Estimated by a model fitted to DFT

Crystal & Case & Functional & Migration barrier [eV] \\
\hline
3C-SiC & Nb$_{i}$ migration, +4 charge state & ML-estimated r2SCAN meta-GGA & 2.73 \\